{"compound": "glassy Ga–Ti–Mg–O–N (38.4 at.% Ga, 3.5 at.% Ti, 2.2 at.% Mg, 34.1 at.% O and 21.8 at.% N)", "method": "ML-r2SCAN", "remark": "a learned potential made the glass", "formation energy [eV/atom]": -1.69}
{"compound": "tetragonal iron zinc tin sulfide (Fe2ZnSnS4)", "space_group": "No. 121", "system": "one iron and one zinc atom with their lattice sites swapped, charge: 0", "method": "ML-r2SCAN", "energy to exchange two nearby atoms [eV]": 0.15}
{"compound": "amorphous Y65Si18Sc17 oxide", "method": "ML-r2SCAN", "remark": "a learned potential made the glass", "formation energy [eV/atom]": -3.47}
{"compound": "glassy Ti–P–O (20.1 at.% Ti, 11.3 at.% P and 68.6 at.% O)", "method": "ML-r²SCAN+rVV10", "remark": "a learned potential made the glass", "density [g/cm³]": 3.26}